Calculated results with some random noise added

A nearest-neighbor pair of a S_O substitution and a Ba_Hf substitution in monoclinic HfO2 (P21/c) was studied in approximate HSE06 (remark: the host may rearrange around Ba_Hf(0)), where its binding energy associated with Ba_Hf(0) + S_O(+2) → Ba_Hf–S_O(+2) equals 3.16 eV.